Formula & Functional & Remark & εs \\
\hline
amorphous Hf0.9Sr0.1OxNy (N/(N+O) = 0.49) & ML-r2SCAN meta-GGA & a learned potential made the glass & 22.9 \\
amorphous Sc2O3-B2O3-SiO2 (21.2 mol% B2O3 and 7.7 mol% SiO2, balance Sc2O3) & ML-r2SCAN meta-GGA & a learned potential made the glass & 15.2 \\
amorphous In67Nb19Zr14 oxide & ML-r2SCAN meta-GGA & a learned potential made the glass & 19.5 \\
amorphous Y0.88Ti0.07Hf0.05O1.56 & ML-r2SCAN meta-GGA & a learned potential made the glass & 19.2 \\